# A fitted model's guesses (not first-principles results)

When GaVO₄ (#190) is calculated with ML-r2SCAN+rVV10, the cohesive energy is 5.55 eV/atom.
When Ti₃NbFe₂ (#123) is calculated with ML-r2SCAN, the cohesive energy is 5.07 eV/atom.
We ran ML-r2SCAN on PtAu3H (R3m) and found that its cohesive energy is 3.67 eV/atom.
We ran ML-r2SCAN on La₂Pt₂In (#71) and found that its cohesive energy is 5.42 eV/atom.